Values estimated by a neural network for possibly hypothetical materials (not first-principles results):

When Fm-3m Xe(100) on Im-3m W(110) is calculated with ML-r2SCAN+rVV10 (remark: this method failed a lab check), the work of separation per unit area is 0.26 J/m².